Machine-learning estimates for possibly hypothetical materials (not calculations):

Crystal; Symmetry; Functional; Bulk modulus [GPa]
monoclinic NbTaSc2S8; C2, No. 5; ML-r2SCAN; 29.2
rhombohedral Pt3Ru; R-3m, No. 166; ML-r2SCAN; 280
hexagonal Nb5Ge4; P6_3/mcm, No. 193; ML-r2SCAN; 177
Cr9Au6Si16; Pm-3n; ML-r2SCAN; 149
cubic InPr3N; Pm-3m, No. 221; ML-r2SCAN; 78
monoclinic VNb3O10; P2_1/c, No. 14; ML-r2SCAN; 108
Pu5Pt2Rh3Pb5; Imm2; ML-r2SCAN; 91
cubic RhIrV6; Pm-3, No. 200; ML-r2SCAN; 249
orthorhombic Ir2Tl2O7; Imma, No. 74; ML-r2SCAN+rVV10; 187
rhombohedral Nb3ZrSr2As4; R-3m, No. 166; ML-r2SCAN; 90
tetragonal Sn4CuIr; I4_1/amd, No. 141; ML-r2SCAN; 98
trigonal Rh3CoGa12Y4; P3m1, No. 156; ML-r2SCAN; 107
monoclinic FeOCl2; P2_1, No. 4; ML-r2SCAN+U; 14.2
orthorhombic ZnCo2Sm3; Pnma, No. 62; ML-r2SCAN; 58
rhombohedral PdMn3ScO6; R-3, No. 148; ML-r2SCAN+U; 152
Pd3Pt3B2; Cmcm; ML-r2SCAN; 207